Approximate values from a learned model for possibly hypothetical materials:

formula, symmetry, system, functional, remark, result
PdCuBrCl3, "Pc, monoclinic", -, ML-r2SCAN+rVV10, -, effective mass of electrons 5.9 m_e
Au(111) on YTaO4(010) (M′-fergusonite structure), -, -, ML-r2SCAN+rVV10 with HSE06 band edges, -, electron Schottky barrier 1.93 eV
GdGeSbO6, P312, -, ML-r2SCAN meta-GGA, without LO-TO splitting, maximum zone-center phonon frequency (no LO-TO splitting) 714 1/cm
TaV2/6H-SiC(000-1) contact, -, -, ML-r2SCAN meta-GGA, -, interfacial energy γ 0.72 J m⁻²
"amorphous SnO2–HfO2 (69 mol% SnO2, 31 mol% HfO2)", -, -, ML-r2SCAN with HSE06's shift, a learned potential made the glass; this method failed a lab check, estimated Tauc gap energy ET 3.05 eV
W4Pb2NiMg9O24, "P2_1/c, monoclinic", -, ML-r2SCAN meta-GGA, -, ion-clamped dielectric constant 4.40
zinc niobium nitride ZnNb5N6, "Cm, monoclinic", -, ML-DFT (PBEsol), -, estimated Eg 0.00 eV
Ba12IrCu5, C2/m, "Ba migration by the vacancy mechanism, path: the easiest", ML-r2SCAN+rVV10 on a learned potential's paths, -, migration energy 0.54 eV
RuPS, P21/c, interstitial Cu, ML-r2SCAN with HSE06 band edges, further charges may be stable, (1+/0) thermodynamic transition level above the valence band edge 1.09 eV
La2SbN, "P4/nmm, tetragonal", (100) slab, ML-r2SCAN meta-GGA, -, workfunction 2.89 eV
single-layer GaS in contact with Cr(110), -, -, ML-r2SCAN+rVV10, -, unrelaxed work of adhesion 1.52 J m⁻²
Ta2Sr4Na6Se9S3, "P1, triclinic", -, ML-r2SCAN and r2SCAN+rVV10, -, ion-clamped dielectric constant 4.35